| Formula | Space group | System | Functional | Formation energy [eV] |
|---|---|---|---|---|
| SnHf3O8 | P2 | V_O (q = 0), O-rich | ML-r²SCAN | 4.78 |
| Ta44SrB90 | C2/m | V_B (q = 0), B-rich | ML-r²SCAN | -0.31 |
| CaHfN2 | R-3m | neutral N vacancy, N-rich | ML-r²SCAN | 3.49 |
| Sn3O | R32 | V_O (q = 0), O-rich | ML-r²SCAN | 3.37 |
| NpAg2Na2Te4 | C2/m | V_Na (q = 0), Na-rich | ML-r²SCAN | 2.29 |
| In3BiSe4 | I-42m | V_Se (q = 0), Se-rich | ML-r²SCAN | 1.64 |
| ScGaN2 | Pmc21 | neutral Ga vacancy, Ga-rich | ML-r²SCAN | 6.75 |
| CrAlIn2S6 | C2/c | V_S (q = 0), S-rich | ML-r²SCAN+rVV10 | 2.13 |